GaRuO3 (space group P-1) by ML-r2SCAN+U and HSE06 → electronic permittivity 6.27
Gd2MoO6 (space group P2/c, no. 13) by ML-r2SCAN and HSE06 → electronic permittivity 4.58
PbZn11W12O48 (space group C2, no. 5) by ML-hybrid DFT (HSE06) → electronic permittivity 4.62
K3Sr3AlP4 (space group P63mc) by ML-r2SCAN and r2SCAN+rVV10 → electronic permittivity 5.85